Machine-learning estimates, not calculations

At the estimated r2SCAN+rVV10 level, P63/mmc RhTe(10-10) on P4/mmm MnPd(101) shows a work of separation (WoS) of 2.07 J m-2.
At the estimated r2SCAN+rVV10 level, KCl (110) with a WSi2 (001) overlayer (remark: this method failed a lab check: work of separation) shows a work of separation (WoS) of 0.39 J m-2.
According to estimated r2SCAN+rVV10, Pm-3m PrMg(100) on P-3m1 NiTe2(0001) has a work of separation (WoS) of 2.16 J m-2.
According to estimated r2SCAN+rVV10, NbIr3 (111) with a SrAg5 (11-21) overlayer has a work of separation (WoS) of 2.81 J m-2.
According to estimated r2SCAN+rVV10, Cu3Au (110) with a SiTe2 (0001) overlayer has a work of separation (WoS) of 1.44 J m-2.
According to estimated r2SCAN+rVV10, TiO2 (100) (P42/mnm) with a PdCoO2 (01-12) overlayer (remark: this method failed a lab check: work of separation) has a work of separation (WoS) of 0.73 J m-2.
At the estimated r2SCAN+rVV10 level, SrSe (100) with an YNi2 (111) overlayer (remark: this method failed a lab check: work of separation) shows a work of separation (WoS) of 1.21 J m-2.
At the estimated r2SCAN+rVV10 level, LaOF (100) with a cubic CdS (110) overlayer shows a work of separation (WoS) of 1.16 J m-2.
At the estimated r2SCAN+rVV10 level, the interface between Pb (001) and RuO2 (110) (rutile type) (remark: this method has passed no lab check, and failed one on pairs that react) shows an interfacial cleavage energy of 1.41 J m-2.
At the estimated r2SCAN+rVV10 level, tetragonal PbTiO3 (100) with a TiSi2 (010) (Fddd) overlayer (remark: this method failed a lab check: work of separation) shows a work of separation (WoS) of 1.42 J m-2.
According to estimated r2SCAN+rVV10, ZnSb (010) with a Hf (0001) overlayer (remark: this method failed a lab check: work of separation) has a work of separation (WoS) of 2.38 J m-2.
At the estimated r2SCAN+rVV10 level, P4132 Ta3Al2C(100) on Pnma Ru2Si(010) shows a work of separation (WoS) of 4.42 J m-2.
At the estimated r2SCAN+rVV10 level, P63/mmc Er(10-10) on P-62m Pd2Si(10-10) shows a work of separation (WoS) of 3.61 J m-2.
According to estimated r2SCAN+rVV10, Pd2Si (10-10) with a Pt3Te4 (0001) overlayer has a work of separation (WoS) of 1.36 J m-2.
At the estimated r2SCAN+rVV10 level, CaNb2O6 (100) with an IrGe (001) overlayer (remark: this method failed a lab check: work of separation) shows a work of separation (WoS) of 1.08 J m-2.
At the estimated r2SCAN+rVV10 level, GaP (110) with a Ca3WO6 (010) overlayer shows a work of separation (WoS) of 1.36 J m-2.
At the estimated r2SCAN+rVV10 level, TaIr3 (100) with a ThP (100) overlayer shows a work of separation (WoS) of 3.7 J m-2.
At the estimated r2SCAN+rVV10 level, Ta3Al2C (110) with a Pt2Si3 (10-10) overlayer shows a work of separation (WoS) of 3.49 J m-2.
According to estimated r2SCAN+rVV10, Pm-3m TiRe(110) on P42/mnm SnO2(100) (remark: this method failed a lab check: work of separation) has a work of separation (WoS) of 3.96 J m-2.
According to estimated r2SCAN+rVV10, Pm-3m YZn(110) on Cmcm ZrSi2(021) has a work of separation (WoS) of 2.51 J m-2.
According to estimated r2SCAN+rVV10, Ni3C (10-14) with a ScGe (001) overlayer has a work of separation (WoS) of 3.7 J m-2.
According to estimated r2SCAN+rVV10, Fd-3m HfW2(110) on Pm-3m MgPd(110) has a work of separation (WoS) of 3.53 J m-2.
At the estimated r2SCAN+rVV10 level, Nb5Te4 (100) with a Re (10-11) overlayer shows a work of separation (WoS) of 1.8 J m-2.
At the estimated r2SCAN+rVV10 level, Ag2F (01-11) with a MgB2 (10-11) overlayer shows a work of separation (WoS) of 2.16 J m-2.
According to estimated r2SCAN+rVV10, TiSi2 (111) (Fddd) with a TiAl3 (001) overlayer has a work of separation (WoS) of 3.02 J m-2.
At the estimated r2SCAN+rVV10 level, RbSmSe2 (10-14) with a CrB (111) overlayer (remark: this method failed a lab check: work of separation) shows a work of separation (WoS) of 1.01 J m-2.
At the estimated r2SCAN+rVV10 level, LiPb (10-11) with a Ta2Ni (101) overlayer shows a work of separation (WoS) of 2.56 J m-2.
According to estimated r2SCAN+rVV10, Cu2SnTe3 (010) with an AcH2 (111) overlayer has a work of separation (WoS) of 1.34 J m-2.
At the estimated r2SCAN+rVV10 level, NaNO3 (10-11) with an InF3 (01-12) overlayer shows a work of separation (WoS) of 0.74 J m-2.
At the estimated r2SCAN+rVV10 level, TiW (100) [bcc (100)] with a CuTe (001) overlayer shows a work of separation (WoS) of 2.41 J m-2.
At the estimated r2SCAN+rVV10 level, SrSn (111) with a MnAl (201) overlayer shows a work of separation (WoS) of 1.51 J m-2.
According to estimated r2SCAN+rVV10, Pm-3m SrMg(111) on Fm-3m Cu(100) has a work of separation (WoS) of 2.05 J m-2.